Estimates, from a fitted model

For each compound: ML-estimated Poisson's ratio; ML-estimated Debye temperature θ_D [kelvin]; ML-estimated bulk modulus [GPa]; ML-estimated volume per atom [Å³]; ML-estimated thermal conductivity [W/(m K)]
TbZn5: 0.24 349 80 17.4 29.8
Ce2Ti2O7 pyrochlore: 0.30 490 180 12.5 2.01
GaNi2: 0.35 364 170 11.6 27.2
KCd0.9Zn0.1Sb: 0.26 184 26 32 1.28
MgAs2Ge: 0.30 296 63 24 8.4
CsDyO2: 0.28 299 90 18.6 2.01
Y0.95Er0.05: 0.25 234 41 33 11.6
Ge0.0398Sn0.9558Te: 0.27 197 38 32 2.34
Sm2Al2ZnS7: 0.28 314 60 22 1.13
IF3: 0.25 174 13 17.3 1.14
Ta0.99Nb0.01C0.98: 0.23 595 350 11.0 59